crystal & space group & case & functional & remark & result \\
\hline
La4In2GaAlO12 & R32 & - & ML-HSE & - & estimated band gap 5.0 eV \\
Sc$_3$InO & Pm$\bar{3}$m, No. 221 & - & ML-r²SCAN & - & phonon-limited resistivity at 300 K 30 μΩ cm \\
Ba4GeO & Cmcm & (310) surface & ML-r²SCAN & - & work function 2.2 eV \\
Cr(110) on Ni2Si(100) (Co2Si structure) & - & - & ML-r2SCAN+rVV10 & this method failed a lab check & work of separation 4.1 J/m² \\
melt-quenched amorphous S$_{63}$Si$_{37}$ & - & - & an ML model of a learned potential & - & density 1.8 g/cm³ \\
HfSiS contact to ML Bi$_2$Te$_3$ & - & - & ML-r2SCAN+rVV10 & - & unrelaxed work of separation 0.3 J/m² \\
BaYCuTe$_3$ & Cmcm, No. 63 & Zr at the Y position (ZrY) & ML-r2SCAN+rVV10 with HSE06 band edges & further charges may be stable & transition level above valence band (+1/0) 0.8 eV \\
amorphous C48Co47H5 at 2.450 g/cm³ & - & - & ML-r2SCAN+rVV10 & a learned potential made the glass & formation energy 0.5 eV/atom \\
amorphous Al oxynitride with 35% N & - & - & ML-r2SCAN+rVV10 & a learned potential made the glass & formation energy -2.5 eV/atom \\
GaAs0.375Sb0.625/In0.625Al0.375P on GaP(001) & - & - & ML-HSE06 + spin-orbit coupling & this method failed a lab check & electron barrier from the first layer into the second 0.0 eV \\
Au$_2$(SeO$_3$)$_2$(SeO$_4$) & Cmc2$_1$, No. 36 & Sr at the Au position (SrAu) & ML-r2SCAN+rVV10 with HSE06 band edges & further charges may be stable & transition level above valence band (0/-1) 1.3 eV \\
MnPtRhGa & F$\bar{4}$3m, No. 216 & - & ML-r²SCAN & - & bulk modulus 198 GPa \\